The following values are all machine-learning estimates of the named functional's results, rather than calculations or measurements. Some random noise has been added.

The ML-estimated HSE06 data give the pairing energy (isolated neutral defects minus neutral pair, positive if bound) for the nearest-neighbour configuration of a single B interstitial and an interstitial vanadium atom in Ge (Fd-3m) as 1.9 eV.
Going by ML-estimated HSE06, the neutral-state binding energy for SiGe, ordered as zinc blende (the real alloy is random) with B at an interstitial site sitting right next to a single C atom replacing Ge should be about 2.58 eV.
In this work, the pair dissociation energy (energy needed to split the neutral pair into isolated neutral defects) for the Ni-on-Ge substitution and vanadium at an interstitial site side by side in SiGe (F-43m) at the ML-estimated HSE06 level is about 2.2 eV.
For the pair binding strength (energy by which the neutral pair lies below its separate neutral constituents) of a single Zn atom replacing Si with one Au atom in an interstitial position as its nearest neighbour in SiGe, ML-estimated HSE06 yields 1.51 eV.
Going by ML-estimated HSE06, the binding energy (neutral pair relative to its separate neutral parts, positive if bound) for a defect pair in SiGe, ordered as zinc blende (the real alloy is random) with Y occupying one Si site next to interstitial Zr should be 2.18 eV.
In the case of the Ag_i defect attached to a monovacancy with three C substituted in its first shell in Si (Fd-3m), the neutral-interstitial binding energy from ML-estimated HSE06 is 4.5 eV.
For SiGe (F-43m) with W on the Si sublattice sitting right next to an extra Cu atom between lattice sites, the pair binding energy (energy of the isolated neutral defects minus that of the neutral pair) at the ML-estimated HSE06 level of theory is 1.5 eV.
Our ML-estimated HSE06 estimate of the stepwise interstitial binding energy for an extra Ru atom between lattice sites bound to the In4V cluster in Ge (Fd-3m) (remark: all defects neutral) is about 1.87 eV.
ML-estimated HSE06 puts the sequential binding energy (energy with which the preformed neutral cluster holds one further neutral interstitial) for one Al atom in an interstitial position attached to a vacancy whose nearest neighbours include one Al in Ge (Fd-3m) at 4.3 eV.
In the case of Ag at an interstitial site in the first coordination shell of Pt at a site normally held by Si in silicon, the pair binding energy (energy of the isolated neutral defects minus that of the neutral pair) from ML-estimated HSE06 is 2.0 eV.
Going by ML-estimated HSE06, the defect-pair binding energy (all species neutral, positive for attraction) for the vanadium-on-Si substitution adjacent to a single W interstitial in SiGe (F-43m) should be 1.96 eV.
Going by ML-estimated HSE06, the incremental interstitial binding energy for the complex formed when the Cr interstitial joins a vacant site bordered by one Mg in substitutional positions in Ge (Fd-3m) (remark: all defects neutral) should be about 2.21 eV.
The total complex binding energy (summed formation energies of the neutral constituents minus that of the neutral cluster) for the dopant-decorated vacancy BeMg3V in Si (Fd-3m), according to ML-estimated HSE06, is 5.9 eV.
Checked the ML-estimated HSE06 defect binding energy (pair and separate parts all uncharged, positive means bound) for S occupying one Si site immediately neighbouring the Ta interstitial in SiGe and got 1.2 eV.
Checked the ML-estimated HSE06 trap binding energy (last interstitial only, all species neutral, positive if trapped) for an interstitial W atom held at a vacancy whose nearest neighbours include one As in silicon and got 3.4 eV.
Question: For a monovacancy with three Bi and one Mg substituted in its first shell in germanium, what is the cluster binding energy (isolated neutral vacancy and dopants minus the neutral cluster) in ML-estimated HSE06? Answer: 5.9 eV.
Density functional theory with ML-estimated HSE06 puts the complex binding energy (sum of the two neutral formation energies minus that of the neutral pair) for Ge containing a single N atom replacing Ge and a single Ag atom replacing Ge as nearest neighbours at 1.63 eV.
